About these data: all values are estimated by a machine-learned model of the named method and are neither calculated nor measured. Some random noise has been added.

The table lists the ML-r2SCAN relaxed work of separation for Ca(001) on B-ended ZrB2(0001) (aluminium diboride structure) with a sheet density of 6.7e14 Cl atoms per cm² where the two meet (remark: not checked against measurements) as 2.8 J/m².
What does ML-r2SCAN give for the dopant segregation energy of B at an interstitial site at the boundary between Si(001) and a film of ZrGe2 (C49) (remark: an idealized interface)? about -2.08 eV.
In this work, the neutral binding energy (referenced to the two isolated neutral defects, positive if pairing is favoured) for substitutional F on the Si site as a nearest neighbour of La occupying one Ge site in SiGe at the ML-HSE06 level is 3.7 eV.
Estimated pair binding energy for Li substituting for Ca in the first coordination shell of the P_F substitutional defect in fluorite CaF2 (remark: all defects neutral) (ML-HSE06): 3.7 eV.
In the case of Li at an interstitial site held at a monovacancy with three Te substituted in its first shell in silicon, the neutral-interstitial binding energy from ML-HSE06 is 0.81 eV.
With ML-r2SCAN, the work of separation after relaxation for In(101)/ZrC(001) (rock salt structure) with 10.9 atoms/nm² of Cl between film and substrate (remark: not checked against measurements) is 0.4 J/m2.
For a single Pt interstitial trapped by a vacancy whose nearest neighbours include two Mg in germanium (remark: all defects neutral), the binding energy of the added interstitial expected from ML-HSE06 is about 2.3 eV.
If you need the binding energy (cost of moving the two defects far apart, all species neutral) for the nearest-neighbour configuration of an interstitial Mn atom and Ti at an interstitial site in zircon, ZrSiO4, ML-HSE06 gives 0.45 eV.
We consider a vacancy whose nearest neighbours include two As and one Zn in germanium (remark: all defects neutral), for which the ML-HSE06 total binding energy is 4.3 eV.
